Predictions of a model fitted to DFT for known or invented materials (not simulated directly):

ML-r²SCAN run on Ca3MoO6 (R-3), at 300 K finished: 50% thermal conductivity accumulation frequency = 64.2 1/cm
ML-r²SCAN+rVV10 run on 1:2 ordered perovskite Ba₃MgNb₂O₉(0001)/tetragonal Zr₃GeO₈(101) interface finished: interfacial dipole = -2.27 eV
ML-r²SCAN run on NiPtSb2 (P-3m1) finished: elastic stiffness C33 = 209 GPa
ML-r²SCAN run on CAu₇ (P4/mmm, tetragonal) finished: ρ·λ = 13.5 ×10⁻¹⁶ Ω m²